Predictions of a model fitted to DFT for real and hypothetical materials (not calculations)

We ran ML-r2SCAN on Ti5NbIn6 (Immm) and found that its ΔEf is -0.25 eV atom⁻¹.
When the Cu (100)/ZrS3 monolayer junction is calculated with ML-r2SCAN+rVV10 with HSE06 band edges (remark: this method failed a lab check), the ΦBn is 0.25 eV.
When the β-In0.5Al0.5GaO3/β-Al0.5In0.25Ga1.25O3 heterojunction, (001) orientation, at the in-plane lattice constant of β-Al0.5Ga1.5O3 is calculated with an ML model of a dielectric-dependent hybrid+SOC (remark: this method failed a lab check), the valence band discontinuity ΔEv (positive if higher in β-Al0.5In0.5GaO3) is 0.18 eV.
When the (010) surface of Al3Si4Sb3 (Pc) is calculated with ML-r2SCAN+rVV10, the E_surf is 0.93 J/m².
We ran ML-r2SCAN on VIr47Si23B (Pm) and found that its K0 is 288 GPa.
We ran ML-r2SCAN+U on Mn5Cr4O12 (P-1) and found that its estimated band gap is 1.05 eV.
When the β-Al0.25In0.25Ga1.5O3/β-Al1.25In0.5Ga0.25O3 heterojunction, (010) orientation, at the in-plane lattice constant of β-Ga2O3 is calculated with an ML model of a dielectric-dependent hybrid+SOC (remark: this method failed a lab check), the valence band discontinuity ΔEv (positive if higher in β-Al0.25In0.25Ga1.5O3) is 0.16 eV.
We ran ML-r2SCAN on AcTa21Ge3Au7C7 (Cmcm) and found that its electrical resistivity at 300 K is 81 uOhm cm.